Rough figures, taken from calculations and perturbed at random

crystal  space group  system  method  remark  binding energy, neutral complex from neutral partners [eV]
monoclinic HfO2  P21/c  F at an interstitial site directly beside Y on the Hf sublattice  approximate HSE06  Y_Hf–F_i(0) can rearrange into a lower defect; the host may rearrange around Y_Hf–F_i(0); Y_Hf–F_i can rearrange into a lower defect; the host may rearrange around F_i(0); F_i can rearrange into a lower defect  0.61